Compound; Functional; Remark; Predicted Tauc gap [eV]
Si₀.₇₆Al₀.₂₄O₁.₄₈₇N₀.₂₆₂ glass; ML-r2SCAN with HSE06's shift; "a learned potential made the glass; this method failed a lab check"; 6.06
N₁₈Ge₆Te₅₈Se₁₈ glass; ML-r2SCAN with HSE06's shift; "a learned potential made the glass; this method failed a lab check"; 0.81
Ge₅₄S₁₅Te₁₇Se₁₄ glass; ML-r2SCAN with HSE06's shift; "a learned potential made the glass; this method failed a lab check"; 0.52
Zn₄₇Sb₂₀Te₃₃ glass; ML-r2SCAN with HSE06's shift; "a learned potential made the glass; this method failed a lab check"; 1.09
Si₀.₆₈Mg₀.₃₂O₀.₉₁₁N₀.₅₁₃ glass; ML-r2SCAN with HSE06's shift; "a learned potential made the glass; this method failed a lab check"; 5.25
amorphous Zn50Ti27Ga13Zr10 oxynitride with 22% N; ML-r2SCAN with HSE06's shift; "a learned potential made the glass; this method failed a lab check"; 3.36
Si₀.₈₆Y₀.₁₄O₁.₇₈₉N₀.₀₉₄ glass; ML-r2SCAN with HSE06's shift; "a learned potential made the glass; this method failed a lab check"; 6.20
amorphous Zr60Sr40 oxynitride with 50% N; ML-r2SCAN with HSE06's shift; "a learned potential made the glass; this method failed a lab check"; 3.02
Sb₂₀Ge₄Se₇₆ glass; ML-r2SCAN with HSE06's shift; "a learned potential made the glass; this method failed a lab check"; 1.30
amorphous Zr37Ti32Ta31 oxide; ML-r2SCAN with HSE06's shift; "a learned potential made the glass; this method failed a lab check"; 4.35
Si₀.₉₃Al₀.₀₇O₁.₁₉₆N₀.₅₁₃ glass; ML-r2SCAN with HSE06's shift; "a learned potential made the glass; this method failed a lab check"; 5.59
Sb₅₀Ga₁₅Se₁₅Te₂₀ glass; ML-r2SCAN with HSE06's shift; "a learned potential made the glass; this method failed a lab check"; 0.42
65.6TiO₂-25.1GeO₂-9.3La₂O₃ glass (mol%); ML-r2SCAN with HSE06's shift; "a learned potential made the glass; this method failed a lab check"; 4.27
amorphous Si26Ge27Te47; ML-r2SCAN with HSE06's shift; "a learned potential made the glass; this method failed a lab check"; 0.72
amorphous Ge23Si48Te29; ML-r2SCAN with HSE06's shift; "a learned potential made the glass; this method failed a lab check"; 0.76
90Al₂O₃-10Nb₂O₅ glass (mol%); ML-r2SCAN with HSE06's shift; "a learned potential made the glass; this method failed a lab check"; 4.51
76.7HfO₂-6.7Bi₂O₃-12.2ZrO₂-4.4Al₂O₃ glass (mol%); ML-r2SCAN with HSE06's shift; "a learned potential made the glass; this method failed a lab check"; 4.52
non-crystalline Ge₁₈La₆₂Sb₂₀; ML-r2SCAN with HSE06's shift; "a learned potential made the glass; this method failed a lab check"; 2.09
33.3Ta₂O₅-29.3P₂O₅-37.4SiO₂ glass (mol%); ML-r2SCAN with HSE06's shift; "a learned potential made the glass; this method failed a lab check"; 4.93
amorphous Mo62Al38 oxynitride with 50% N; ML-r2SCAN with HSE06's shift; "a learned potential made the glass; this method failed a lab check"; 3.04
Ge₅₅Sb₁₅As₄Se₂₆ glass; ML-r2SCAN with HSE06's shift; "a learned potential made the glass; this method failed a lab check"; 0.40
59.6SiO₂-17Al₂O₃-23.4PbO glass (mol%); ML-r2SCAN with HSE06's shift; "a learned potential made the glass; this method failed a lab check"; 4.78
amorphous S41In3Te56; ML-r2SCAN with HSE06's shift; "a learned potential made the glass; this method failed a lab check"; 0.63
Ge₁₅As₃₂Sb₁₄Te₃₉ glass; ML-r2SCAN with HSE06's shift; "a learned potential made the glass; this method failed a lab check"; 0.60